These calculated values have been blurred a little, so none is exact

monoclinic HfO2, nearest-neighbour configuration of C occupying one O site and substitutional N on the O site by approximate HSE06 (remark: a level of C_O–N_O may be missing) => binding energy (positive if they attract) (C_O(+2) + N_O(-1) → C_O–N_O(+1)) 2.34 eV
4H-SiC, complex of S replacing a C atom and an extra, interstitial H atom by approximate HSE06 (remark: S_C–H_i(+3) is lower with its parts further apart) => binding energy (positive if they attract) (S_C(+2) + H_i(+1) → S_C–H_i(+3)) -0.83 eV
corundum (Al2O3), Cl_O-H_i complex by approximate HSE06 (remark: the host may rearrange around Cl_O(-1)) => binding energy (positive if they attract) (Fermi level at the conduction band's bottom) 0.44 eV
wurtzite GaN (P63mc), nearest-neighbor pair of O replacing a N atom and B on the Ga site by approximate HSE06 => pair binding energy (B_Ga(0) + O_N(+1) → B_Ga–O_N(+1)) 0.4 eV
monoclinic Ga2O3, nearest-neighbour pair of Zr at a site normally held by Ga and substitutional Fe on the Ga site by approximate HSE06 => binding energy (positive if they attract) (between neutral defects) 0.83 eV